# Estimates from a network trained on simulations for possibly hypothetical materials (not simulated directly)

crystal  space group  method  electrical resistivity at 300 K [μΩ cm]
Ba4In3Ga4BiAs2  P-3m1  ML-PBEsol + SOC  69
MgGe2  I4_1/amd  ML-r2SCAN meta-GGA  29.2
U3Ta3Nb4PtC9  P63/mmc  ML-r2SCAN meta-GGA  91
SrTi2W  Amm2  ML-r2SCAN meta-GGA  69
LaZrIr2Zn  I-4m2  ML-DFT (PBEsol)  50
PrNd7Si8Ni8  R-3m  ML-r2SCAN meta-GGA  72
Pt3W  Pm-3m  ML-PBEsol + SOC  35.8
RbHgSb  P6_3/mmc  ML-PBEsol + SOC  65
CaTiAs2  R-3m  ML-r2SCAN meta-GGA  38.9
La12Ga3Si2Ru  R-3m  ML-r2SCAN meta-GGA  243
Sc6Nb8Cr3Ge6C9  Pbam  ML-DFT (PBEsol)  111
RhCuAl2  Cmme  ML-r2SCAN meta-GGA  18.3
Sn3Se4  Pbam  ML-r2SCAN meta-GGA  92
Ti6Rh5Pd  Immm  ML-r2SCAN meta-GGA  41.4
Mo4Zn3Rh  R3  ML-r2SCAN meta-GGA  51
Nb8PtC4  C2/m  ML-r2SCAN meta-GGA  85